cubic Sc-Hf-Pt compound ScHfPt6 [Fm-3m, no. 225] by ML-r2SCAN meta-GGA -> formation energy -1.1 eV per atom
In0.375Ga0.625P/In0.1875Al0.8125As0.5P0.5 on GaAs(001) by ML-HSE06+SOC (remark: this method failed a lab check) -> barrier height for electrons going from In0.375Ga0.625P to In0.1875Al0.8125As0.5P0.5 -0.2 eV
P4/mbm V3B2(100) on C2/m Sc2Si2O7(010) by ML-r2SCAN+rVV10 (remark: this method failed a lab check) -> separation work 2.3 J m-2
Ca4As2O (101)/hafnium disulfide (0001) by ML-r2SCAN+rVV10 with HSE06 band edges -> barrier height for holes going from Ca4As2O to HfS2 1.4 eV
orthorhombic magnesium cadmium mercury selenide (Mg4CdHgSe6) [Imm2, no. 44] by ML-r2SCAN meta-GGA -> high-frequency dielectric constant ε_∞ (r2SCAN) 5.3
MgCdTeSe [R3m], Co on Mg's site, in the growth that favours it most by ML-r2SCAN+rVV10 with HSE06 band edges (remark: further charges may be stable) -> defect formation energy E^f for a mid-gap Fermi level 0.5 eV
tetragonal Mg-Zr-In-Pt compound MgZrInPt9 [P4/mmm, no. 123] by ML-r2SCAN meta-GGA -> free-carrier plasma frequency 4.3 eV
orthorhombic barium manganese oxide (BaMn3O4) [Pmmm, no. 47] by ML-r2SCAN+U -> average electron effective mass 0.4 m₀